Formula  Space group  Case  Functional  Result
GaInNi2PdPtTi2  P4mm  -  ML-r2SCAN meta-GGA  predicted band gap 0.00 eV
EuAgP  P63/mmc  neutral Eu vacancy, Eu-rich  ML-r2SCAN meta-GGA  defect formation energy 2.95 eV